RbAlCaBr6 (P312) / ML-r2SCAN+rVV10 shifted to the HSE06 gap / Vd 34.1
C7H6CuN4 (Cmcm) / ML-r2SCAN+rVV10 shifted to the HSE06 gap / Vd 26.2
tetragonal BiPO₄ (I4₁/a) / ML-r2SCAN shifted to the HSE06 gap / Vd 33.0
rhombohedral LiTlPd₂Cl₆ (R3) / ML-r2SCAN+rVV10 shifted to the HSE06 gap / Vd 5.10